These calculated values have been blurred a little, so none is exact.

The approximate HSE06 functional places the E(N site, 4th atomic layer of GaN) − E(main interface site) for Se in place of N at the interface of AlN on GaN(0001) (2.85×10¹⁴ per cm²) at about 0.0 eV.
Estimated total energy with the impurity replacing Ge in the interior of Ge minus that with it at the main interface site for Mg_Ge or Mg_Si at the Ge/Si(111) interface (1.95×10¹⁴ cm⁻²) (approximate HSE06): about -0.08 eV.
Checked the approximate HSE06 energy for P-site substitution in the In0.5Ga0.5P interior with respect to the main interfacial site for sulfur substituted for phosphorus at the interface of In0.5Al0.5P grown on In0.5Ga0.5P(001) (1.55×10¹⁴ cm⁻²) and got about 0.0 eV.
Note on Te in place of Ge at the interface of GaAs on Ge(001) (1.55×10¹⁴ per cm²): energy for Ge-site substitution in the second atomic layer of Ge with respect to the main interfacial site with approximate r2SCAN is 0.04 eV.
In this work, the E(Si site, 3rd atomic layer of Si) − E(main interface site) for Tl_Ge or Tl_Si at the Ge/Si(001) interface (1.69×10¹⁴ cm⁻²) at the approximate r2SCAN level is 0.40 eV.
For the energy change on moving the impurity from the main interface site to the Ge site in the second atomic layer of Si0.75Ge0.25 of Bi incorporated on Ge or Si sites at the boundary between the Si0.75Ge0.25 layer and the underlying Si(001) (1.69×10¹⁴ cm⁻²) (remark: the alloy is an ordered stand-in), approximate HSE06 yields about 0.01 eV.
Entry for the F interstitial at the interface between GaAs and the Ge(110) substrate (1.46×10¹⁴ cm⁻²): approximate HSE06 ΔE (interstitial in GaAs interior minus main interface site) = about 0.1 eV.
For aluminum sitting on gallium or indium sites where the In0.25Ga0.75As layer meets the underlying GaAs(001) (1.56×10¹⁴ cm⁻²), approximate HSE06 gives the energy for Ga-site substitution in the In0.25Ga0.75As interior with respect to the main interfacial site as 0.0 eV.
Using approximate HSE06, we find that the energy for In-site substitution in the In0.5Al0.5As interior with respect to the main interfacial site for Ge in place of Al or In at the interface of In0.5Al0.5As on InP(001) (1.43×10¹⁴ per cm²) is about 0.0 eV.
Here the energy change on moving the impurity from the main interface site to the Si site in the second atomic layer of Si0.5Ge0.5 for Be incorporated on Ge or Si sites at the boundary between the Si0.5Ge0.5 layer and the underlying Si(111) (1.95×10¹⁴ cm⁻²) (remark: the alloy is an ordered stand-in) is given by approximate HSE06 as about 0.04 eV.
For the ΔE (interstitial in GaSb interior minus main interface site) for InAs on GaSb(001) with H incorporated interstitially at the interface (1.33×10¹⁴ cm⁻²), the approximate r2SCAN value is 0.01 eV.
Within the approximate r2SCAN approximation, the energy for Si-site substitution in the Si0.25Ge0.75 interior with respect to the main interfacial site for Ge on (001)-oriented Si0.25Ge0.75 with N occupying Ge or Si lattice sites at the interface (1.59×10¹⁴ cm⁻²) (remark: another sort of site lies lower; the alloy is an ordered stand-in) takes the value 0.11 eV.
For Mg incorporated on Ge or Si sites at the boundary between the Si0.5Ge0.5 layer and the underlying Si(111) (1.95×10¹⁴ cm⁻²) (remark: the alloy is an ordered stand-in), the approximate HSE06 energy change on moving the impurity from the main interface site to the Si site in the second atomic layer of Si0.5Ge0.5 is -0.01 eV.
Density functional theory with approximate r2SCAN puts the total energy with the impurity replacing Ga in the first atomic layer of GaAs minus that with it at the main interface site for scandium sitting on aluminum or gallium sites where the Al0.25Ga0.75As layer meets the underlying GaAs(001) (1.56×10¹⁴ cm⁻²) at 0.01 eV.
[approximate HSE06] The energy for In-site substitution in the InP interior with respect to the main interfacial site for zinc sitting on aluminum or indium sites where the In0.5Al0.5As layer meets the underlying InP(001) (1.43×10¹⁴ cm⁻²) is about 0.11 eV.
Applied to AlN on GaN(0001) with Cl incorporated interstitially at the interface (2.85×10¹⁴ cm⁻²), approximate HSE06 gives the ΔE (interstitial in AlN interior minus main interface site) as 0.39 eV.
